The ML-estimated band gap exhibited by Ca₅Si₂P₆ is 1.92 eV.
The ML-estimated band gap exhibited by F-43m InAs0.08P0.92 is 1.40 eV.
The ML-estimated band gap exhibited by MnCs₂Ge₃Se₈ is 2.10 eV.
The ML-estimated band gap exhibited by CaZn₀.₇₅Cd₁.₂₅Sb₂ is 0.24 eV.
The ML-estimated band gap exhibited by LaCsGeTe₄ is 1.41 eV.
The ML-estimated band gap exhibited by Mg4GaAgSe6 is 3.27 eV.
The ML-estimated band gap exhibited by InRbS₂O₆ is 4.37 eV.
The ML-estimated band gap exhibited by Eu2MgO6 is 2.72 eV.
The ML-estimated band gap exhibited by C₀.₉Si₀.₁ is 4.48 eV.
The ML-estimated band gap exhibited by Rb₅AgSn₀.₂Ge₁.₈S₇ is 2.88 eV.
The ML-estimated band gap exhibited by LuIn2FeBi2O9 is 2.24 eV.
The ML-estimated band gap exhibited by AgHgAs₂Se₆ is 1.20 eV.